MnSc14HfO24 in P-1, (10-1) surface | ML-DFT-r2SCAN | valence band maximum below the vacuum level: 4.07 eV
LiMn4CuO6 in Pnnm, (100) surface | ML-r2SCAN+U+rVV10 | valence band maximum below the vacuum level: 4.31 eV
tetragonal AuBr4Rb5 in I4/mmm, tetragonal, (001) face | ML-r2SCAN+rVV10 | valence band maximum below the vacuum level: 4.98 eV
cubic BBa3N2Sb in Pm-3m, cubic, (110) face | ML-r2SCAN+rVV10 | valence band maximum below the vacuum level: 2.14 eV
rhombohedral ordered Ba0.2Sr0.8O in R-3m, rhombohedral, (0001) face | ML-DFT-r2SCAN | valence band maximum below the vacuum level: 2.38 eV
triclinic BaC3P3O9NH10 in P-1, triclinic, (001) face | ML-DFT-r2SCAN | valence band maximum below the vacuum level: 6.58 eV
monoclinic In7La24O48Sb in Cm, monoclinic, (021) face | ML-DFT-r2SCAN | valence band maximum below the vacuum level: 4.45 eV
orthorhombic CaCo3O4 in Pmn21, orthorhombic, (010) face | ML-DFT-r2SCAN | valence band maximum below the vacuum level: 3.66 eV
CaMg18CdO20 in C2/m, (100) surface | ML-r2SCAN+U+rVV10 | valence band maximum below the vacuum level: 4.90 eV
orthorhombic MgNa2Te2 in Ibam, orthorhombic, (010) face | ML-DFT-r2SCAN | valence band maximum below the vacuum level: 5.01 eV
monoclinic GeS4Tl4 in Cc, monoclinic, (20-1) face | ML-r2SCAN+rVV10 | valence band maximum below the vacuum level: 4.91 eV
tetragonal As2Ga4GeS in I-42m, tetragonal, (102) face | ML-r2SCAN+rVV10 | valence band maximum below the vacuum level: 5.23 eV